# Surrogate-model predictions for possibly hypothetical materials

Formula; Symmetry; Method; Remark; Result
Ag(110)/WSe2 monolayer contact; -; ML-r2SCAN+rVV10 with HSE06 band edges; this method failed a lab check; electron barrier 0.5 eV
Pt3Sn(111) on top of V-terminated V3Si(111); -; ML-r2SCAN+rVV10; this method failed a lab check; work of separation 4.1 J/m²
pseudobrookite-type cobalt dititanate; -; ML-DFT-PBEsol; -; bulk modulus 180 GPa
TbPoF; P2_13; ML-DFT-HSE06; 4f levels left out; predicted band gap 2.4 eV
BaSr(SO4)2; P-3m1; ML-r2SCAN+U and HSE06; -; static permittivity 8
BeBN; P6/mmm; ML-r2SCAN, quasi-harmonic to first order; -; mean linear thermal expansion at 300 K by r2SCAN 5 10⁻⁶/K
BeNb4AlBC2(11-20) surface; P3m1; ML-DFT-r2SCAN; -; surface energy 2.6 J/m2
Sr2Cr5Co2O17; P2/c; ML-r2SCAN+U and HSE06; -; electronic permittivity 4.2